ML-DFT-r2SCAN gives ordered In0.5Ga0.5 in Cmmm a daylight through a 10 nm film of 10.9 %.
ML-DFT-r2SCAN predicts that Ni10Zr4La5Te5 in Cm has a daylight through a 10 nm film of 26.4 %.
ML-DFT-r2SCAN gives In5RuY in P4/mmm a daylight through a 10 nm film of 20.6 %.
ML-DFT-r2SCAN gives VZr2PdCu2Al3 in Amm2 a daylight through a 10 nm film of 21.3 %.
ML-DFT-r2SCAN gives Rh4Cu3Ga4Nb14Ti3 in F-43m a daylight through a 10 nm film of 15.2 %.
ML-DFT-r2SCAN gives Pt7NiZn4HfY3 in P-4m2 a daylight through a 10 nm film of 28.0 %.
ML-DFT-r2SCAN gives WC2 in I41/amd a daylight through a 10 nm film of 26.1 %.
ML-DFT-r2SCAN gives SrRuPb2 in P21/m a daylight through a 10 nm film of 29.0 %.
ML-DFT-r2SCAN gives InAgRhSc in F-43m a daylight through a 10 nm film of 36.7 %.
ML-DFT-r2SCAN gives HfPt2Pd in Imm2 a daylight through a 10 nm film of 18.1 %.
ML-DFT-r2SCAN gives Rh2Ca2SiP in Pmc21 a daylight through a 10 nm film of 29.5 %.
ML-DFT-r2SCAN predicts that Sn3Ag4Fe2Y in P4/mmm has a daylight through a 10 nm film of 26.5 %.
ML-DFT-r2SCAN gives Pt10Ga3Mn5Ca2 in R-3 a daylight through a 10 nm film of 25.4 %.
ML-DFT-r2SCAN predicts that L12 Pt3Pd has a daylight through a 10 nm film of 18.2 %.
ML-DFT-r2SCAN gives Cu3Ru in I4/mmm a daylight through a 10 nm film of 16.0 %.
ML-DFT-r2SCAN gives La20GaBi12 in I23 a daylight through a 10 nm film of 39.7 %.
ML-r2SCAN+rVV10 gives Ru2YBi in R-3m a daylight through a 10 nm film of 20.4 %.
ML-r2SCAN+rVV10 predicts that NiCo3Ga3Ta3S16 in P-3m1 has a daylight through a 10 nm film of 48.6 %.
ML-DFT-r2SCAN predicts that GaZn5Ag4 in C2/m has a daylight through a 10 nm film of 20.1 %.
ML-DFT-r2SCAN gives SnRu2Sm2 in C2/c a daylight through a 10 nm film of 18.3 %.
ML-DFT-r2SCAN predicts that CuTa3Zr2 in P63/mmc has a daylight through a 10 nm film of 19.8 %.
ML-DFT-r2SCAN predicts that Ag2TeO4 in Fddd has a daylight through a 10 nm film of 75.7 %.
ML-DFT-r2SCAN predicts that SrCa3Gd3 in Cmmm has a daylight through a 10 nm film of 43.9 %.
ML-DFT-r2SCAN gives Sn3In2Sr2 in Cmcm a daylight through a 10 nm film of 20.2 %.